Estimates from a network trained on simulations for real and hypothetical materials

With ML-DFT-r2SCAN, we obtain for the (11-21) surface of GeB (space group P-6m2) a surface formation energy of 1.3 J m-2.